Surrogate-model predictions

estimated r²SCAN+rVV10 run on cubic HfMo₂(111) on top of cubic PaN(100) finished: ideal work of separation (W_sep) = 3.28 J m⁻²
estimated r²SCAN+rVV10 run on F-43m CdSe(110) on I41/amd LuPO4(100) finished: ideal work of separation (W_sep) = 0.69 J m⁻²
estimated r²SCAN+rVV10 run on 6H SiC(0001)B on top of cubic Rb₂Te(111) finished: ideal work of separation (W_sep) = 1.38 J m⁻²
estimated r²SCAN+rVV10 run on Fm-3m K2SiF6(111) on P63/mmc WS2(0001) finished: ideal work of separation (W_sep) = 0.23 J m⁻²
estimated r²SCAN+rVV10 run on trigonal GaPO₄(101̄0) on top of tetragonal LaCuOSe(100) finished: ideal work of separation (W_sep) = 0.72 J m⁻²
estimated r²SCAN+rVV10 run on orthorhombic Pd₇Se₄(010) on top of hexagonal YSi₂(112̄0) finished: ideal work of separation (W_sep) = 2.58 J m⁻²
estimated r²SCAN+rVV10 run on Cmc21 Ag5SbS4(110) on P4/nmm LiOH(001) finished: ideal work of separation (W_sep) = 0.18 J m⁻²
estimated r²SCAN+rVV10 run on interface between Au(001) and HfSi(111) (remark: this method has passed no lab check, and failed one on pairs that react) finished: separation work = 2.95 J m⁻²